These calculated values have been blurred a little, so none is exact.

Property: E_v(InAs) - E_v(In0.1875Al0.3125Ga0.5As); system: InAs/In0.1875Al0.3125Ga0.5As on InP(001); approximate HSE06 with spin–orbit coupling value: 0.2 eV.
If approximate HSE06 with spin–orbit coupling is used for In0.625Ga0.375As/GaAs0.6875Sb0.3125 on InP(001), the resulting E_v(In0.625Ga0.375As) - E_v(GaAs0.6875Sb0.3125) is about -0.2 eV.
Entry for a Si0.0625Ge0.9375/Si0.3125Ge0.6875 heterostructure, (110) orientation, at the in-plane lattice constant of Ge: approximate HSE06 with spin–orbit coupling E_v(Si0.0625Ge0.9375) - E_v(Si0.3125Ge0.6875) = 0.13 eV.
The E_v(In0.4375Al0.5625As0.875P0.125) - E_v(MgS0.5625Se0.125Te0.3125) for an In0.4375Al0.5625As0.875P0.125/MgS0.5625Se0.125Te0.3125 heterostructure, (110) orientation, at the in-plane lattice constant of InP, according to approximate HSE06 with spin–orbit coupling, is 0.8 eV.
Approximate HSE06 with spin–orbit coupling | an In0.5625Ga0.4375As0.5625P0.4375/GaAs heterostructure, (001) orientation, at the in-plane lattice constant of GaAs | E_v(In0.5625Ga0.4375As0.5625P0.4375) - E_v(GaAs) | about 0.13 eV
[approximate HSE06 with spin–orbit coupling] The E_v(AlAs0.5625Sb0.4375) - E_v(In0.25Ga0.75As0.8125Sb0.1875) for AlAs0.5625Sb0.4375/In0.25Ga0.75As0.8125Sb0.1875 on InP(001) is -0.34 eV.
Checked the approximate HSE06 with spin–orbit coupling E_v(Al0.0625Ga0.9375As0.1875Sb0.8125) - E_v(Al0.25Ga0.75As0.625Sb0.375) for an Al0.0625Ga0.9375As0.1875Sb0.8125/Al0.25Ga0.75As0.625Sb0.375 heterostructure, (001) orientation, at the in-plane lattice constant of GaAs0.5Sb0.5 and got about 0.31 eV.
Our approximate dielectric-dependent hybrid with spin–orbit coupling estimate of the E_v(KTa0.5Nb0.5O3) - E_v(CaSnO3) for a KTa0.5Nb0.5O3/CaSnO3 heterostructure, (001) orientation, at the in-plane lattice constant of KTa0.5Nb0.5O3 is 0.88 eV.
The approximate HSE06 with spin–orbit coupling E_v(Al0.25Ga0.75As) - E_v(Ge) for an Al0.25Ga0.75As/Ge heterostructure, (110) orientation, at the in-plane lattice constant of GaAs is -0.6 eV.
Approximate HSE06 with spin–orbit coupling puts the E_v(In0.5625Ga0.4375As) - E_v(In0.6875Al0.3125As) for In0.5625Ga0.4375As/In0.6875Al0.3125As on InP(001) at about -0.08 eV.
Applied to a GaAs0.4375P0.5625/Al0.375Ga0.625P heterostructure, (110) orientation, at the in-plane lattice constant of Al0.375Ga0.625P, approximate HSE06 with spin–orbit coupling gives the E_v(GaAs0.4375P0.5625) - E_v(Al0.375Ga0.625P) as 0.68 eV.
The approximate HSE06 with spin–orbit coupling prediction for the E_v(AlP0.0625Sb0.9375) - E_v(InAs) of an AlP0.0625Sb0.9375/InAs heterostructure, (001) orientation, at the in-plane lattice constant of InAs is 0.13 eV.
